Neural-network predictions (not first-principles results):

When hexagonal Ti5ZnN3 (titanium zinc nitride) (P6_3/mcm, No. 193) is calculated with ML-r²SCAN+rVV10, the modulus of rigidity is 128 GPa.
When orthorhombic La3Co9Ni14Pt10 intermetallic (Cmmm, No. 65) is calculated with ML-r2SCAN, the plasma frequency is 3.26 eV.